## junction between CdSe and GaP0.125Sb0.875, strained to GaSb (110)
ML-HSE06 + spin-orbit coupling results
remark: this method failed a lab check
VBO (first layer − the second layer): -1.43 eV

## Ti2In5 on Ga2AsP(001)
ML-r²SCAN with HSE06 band edges results
remark: this method failed a lab check
n-SBH: 0.98 eV

## junction between PbSnO3 and SrZr0.25Hf0.75O3, strained to BaSnO3 (001)
an ML model of a dielectric-dependent hybrid + spin-orbit coupling results
remark: this method failed a lab check
CBO (second layer − the first layer): 2.34 eV

## AgRb2Sb (space group Cmcm, no. 63)
ML-HSE06 results
estimated band-gap energy: 1.76 eV

## amorphous Ge77Sr23 oxynitride with 18% N
ML-r2SCAN results
remark: a learned potential made the glass
ΔE_form: -2.02 eV per atom

## non-crystalline silicon magnesium oxynitride (Si0.73Mg0.27O0.92N0.54)
ML-HSE06 results
remark: a learned potential made the glass
estimated bandgap energy with band tails included: 4.33 eV

## amorphous Y39Si35Ta26 oxynitride with 40% N
ML-r2SCAN results
remark: a learned potential made the glass
ΔE_form: -2.47 eV per atom

## P6_3/mmc Li3P(0001)/P6_3/mmc YSF(0001) heterointerface
ML-r²SCAN+rVV10 with HSE06 band edges results
VBO (film − the substrate): 2.35 eV

## V3Si contact on CdS(10-10)
ML-r2SCAN results
interface energy: 0.57 J/m²

## La5RhZn2 (space group Pbam, no. 55)
ML-r2SCAN results
estimated band-gap energy: 0.00 eV

## Hf(0001) on Li2O(110) (antifluorite structure)
ML-r²SCAN+rVV10 with HSE06 band edges results
n-SBH: 2.42 eV

## Ta(110) on Na2O(111) (antifluorite structure)
ML-r²SCAN+rVV10 with HSE06 band edges results
n-SBH: 2.33 eV

## amorphous zirconium-molybdenum (70 at.% Zr and 30 at.% Mo)
ML-r2SCAN results
remark: a learned potential made the glass
per-atom formation energy: 0.15 eV per atom

## non-crystalline Si0.88Ta0.12Ox
ML-r²SCAN+rVV10 results
remark: a learned potential made the glass
density: 2.86 g/cm^3

## junction between Cd0.75Mg0.25Se and Al0.25Ga0.75As0.75Sb0.25, strained to AlAs0.3125Sb0.6875 (001)
ML-HSE06 + spin-orbit coupling results
remark: this method failed a lab check
CBO (second layer − the first layer): 0.21 eV

## Lu contact on BP(110)
ML-r2SCAN results
interface energy: -1.71 J/m²

## Ni(001)–LiYF4(101) interface
ML-r²SCAN+rVV10 with HSE06 band edges results
n-SBH: 4.10 eV

## Ru(10-10) contact to monolayer Bi2Te3
ML-r²SCAN+rVV10 with HSE06 band edges results
remark: this method failed a lab check
n-SBH: -0.52 eV

## Pt(111)–ZrN(001) interface
ML-r²SCAN+rVV10 results
remark: this method failed a lab check
interface separation energy: 3.94 J/m²

## Sb(0001)–KCl(001) interface
ML-r²SCAN+rVV10 with HSE06 band edges results
n-SBH: 3.60 eV

## (103) CN2Nb4 surface (space group I4/mmm, no. 139)
ML-r2SCAN results
surface energy γ: 2.29 J/m²

## crystalline ReZr/a-SiO2
ML-r2SCAN results
remark: a learned potential made the glass
work of separation with slabs frozen at the interface geometry: 3.08 J/m²

## MoO6Zn3 (space group P6_3/mcm, no. 193)
ML-r2SCAN results
remark: without LO-TO splitting
highest optical phonon frequency at Γ: 828 1/cm

## As4DyRh6 (space group Cm, no. 8)
ML-r2SCAN results
remark: 4f levels left out
estimated band-gap energy: 0.00 eV

## MgSe4TaTi (space group P1, no. 1)
ML-HSE06 results
electronic dielectric constant: 10.0

## Cs4H10Mg3 (space group Cmce, no. 64), substitutional Cr impurity at the Mg site (Cr_Mg)
ML-r²SCAN with HSE06 band edges results
remark: further charges may be stable
trap level Et − Ev (0/1-): 3.78 eV

## Mg in Ta at 600 K
ML-r2SCAN results
grain boundary segregation free energy: -0.64 eV

## CuPd(110)–ZrO2-terminated BaZrO3(001) interface
ML-r²SCAN+rVV10 with HSE06 band edges results
n-SBH: 2.08 eV

## MgSc2Te4 (space group Cmmm, no. 65)
ML-r2SCAN results
average lattice thermal conductivity κL at 300 K without isotope scattering (Boltzmann transport equation, r2SCAN): 3.5 W/m-K

## (331) CoRu5 surface (space group Cmmm, no. 65)
ML-RPBE results
RPBE adsorption energy of S: -2.28 eV

## Gd(HCO2)3 (space group R3m, no. 160)
ML-HSE06 results
estimated band-gap energy: 5.95 eV

## As2CsCuNa4 (space group P6_3/mmc, no. 194)
ML-r²SCAN+rVV10 results
hole effective mass mp*: 1.55 m₀